Surrogate-model predictions

| crystal | system | method | migration barrier [eV] |
|---|---|---|---|
| 4H-SiC | diffusion of Si-site Mo via Si vacancies, q = -2 | ML-r²SCAN | 3.73 |